Within ML-r²SCAN+U, aluminum vanadate (AlVO4) [C2221] is found to have an energy difference from the first conduction band to the next with the same spin of 0.01 eV.
Within ML-r²SCAN+rVV10, C22H28CuSb2O10 [P-1] is found to have an energy difference from the first conduction band to the next with the same spin of 1.03 eV.
ZnCoF5 [P21/c] was studied in ML-r²SCAN+U, where its energy difference from the first conduction band to the next with the same spin equals 0.01 eV.
As3MnO7 [Pm] was studied in ML-r²SCAN+U, where its energy difference from the first conduction band to the next with the same spin equals 0.46 eV.
inverse spinel nickel gallate [Imma] was studied in ML-r²SCAN+U, where its energy difference from the first conduction band to the next with the same spin equals 1.43 eV.
Within ML-r2SCAN meta-GGA, La3HfAlFeS9 [Cc] is found to have an energy difference from the first conduction band to the next with the same spin of 0.09 eV.
NiMoTeO6 [P42nm] was studied in ML-r²SCAN+U, where its energy difference from the first conduction band to the next with the same spin equals 0.02 eV.
Fr2RbGdBr6 [Fm-3m] was studied in ML-r²SCAN+rVV10, where its energy difference from the first conduction band to the next with the same spin equals 0.02 eV.
Within ML-r²SCAN+U, Gd4Mo4Te11 [Pbam] is found to have an energy difference from the first conduction band to the next with the same spin of 0.01 eV.
Fr2Mn6CdH5Cl12 [Cm] was studied in ML-r²SCAN+U+rVV10, where its energy difference from the first conduction band to the next with the same spin equals 0.15 eV.
Within ML-r2SCAN meta-GGA, ScCu2O4 [I41/a] is found to have an energy difference from the first conduction band to the next with the same spin of 0.42 eV.
Within ML-r²SCAN+U, AgCoF4 [P-1] is found to have an energy difference from the first conduction band to the next with the same spin of 0.02 eV.
CaIrO4 [R-3m] was studied in ML-r2SCAN meta-GGA, where its energy difference from the first conduction band to the next with the same spin equals 0.07 eV.
C12H16Br3KMnO15 [P1] was studied in ML-r²SCAN+U+rVV10, where its energy difference from the first conduction band to the next with the same spin equals 0.11 eV.
K4DyNpH2S6 [P2/m] was studied in ML-r²SCAN+rVV10, where its energy difference from the first conduction band to the next with the same spin equals 0.02 eV.
As3H8CoN2O6 [P212121] was studied in ML-r²SCAN+U+rVV10, where its energy difference from the first conduction band to the next with the same spin equals 0.01 eV.
Rb4SrNp3O12 [Im-3m] was studied in ML-r2SCAN meta-GGA, where its energy difference from the first conduction band to the next with the same spin equals 0.01 eV.
Within ML-r²SCAN+U, Cu2CoSeO6 [P-1] is found to have an energy difference from the first conduction band to the next with the same spin of 0.13 eV.
Within ML-r²SCAN+U, AgFeV4O12 [C2] is found to have an energy difference from the first conduction band to the next with the same spin of 0.03 eV.
HoCoDy5O10 [P21/c] was studied in ML-r²SCAN+U, where its energy difference from the first conduction band to the next with the same spin equals 0.04 eV.
Within ML-r²SCAN+U, NiCu2(PO4)2F2 [P1] is found to have an energy difference from the first conduction band to the next with the same spin of 0.13 eV.
K2CeNi3O6 [Fmm2] was studied in ML-r²SCAN+U, where its energy difference from the first conduction band to the next with the same spin equals 0.02 eV.
Within ML-r²SCAN+U, CuCrF5 [C2/c] is found to have an energy difference from the first conduction band to the next with the same spin of 0.62 eV.
Within ML-r²SCAN+rVV10, Fr4OsO4 [I4/m] is found to have an energy difference from the first conduction band to the next with the same spin of 0.04 eV.
MnTi4SnO12 [Cmmm] was studied in ML-r²SCAN+U, where its energy difference from the first conduction band to the next with the same spin equals 0.14 eV.
Mn2Cr3Sb(TaO4)6 [P1] was studied in ML-r²SCAN+U, where its energy difference from the first conduction band to the next with the same spin equals 0.17 eV.
Mn13Al4Nb2Si2O28 [C2/m] was studied in ML-r²SCAN+U, where its energy difference from the first conduction band to the next with the same spin equals 0.10 eV.
Within ML-r²SCAN+rVV10, CaCuScTe3 [C2/m] is found to have an energy difference from the first conduction band to the next with the same spin of 0.25 eV.
Within ML-r2SCAN meta-GGA, Cu5(MoO3)4Cl2 [P21/c] is found to have an energy difference from the first conduction band to the next with the same spin of 0.01 eV.
ZrTiMoO6 [Pc] was studied in ML-r²SCAN+U, where its energy difference from the first conduction band to the next with the same spin equals 0.07 eV.
CsMgVFe2Br6Cl4 [C2] was studied in ML-r²SCAN+U+rVV10, where its energy difference from the first conduction band to the next with the same spin equals 0.07 eV.
Within ML-r²SCAN+U, Zr3CoP12W3IO48 [Pmn21] is found to have an energy difference from the first conduction band to the next with the same spin of 0.01 eV.